Estimated by a model fitted to DFT

Compound	Method	Remark	Work of separation [J/m²]
Fm-3m Pt(111) on P63mc ZnO(10-10)	ML-predicted r²SCAN+rVV10	this method failed a lab check: work of separation	1.76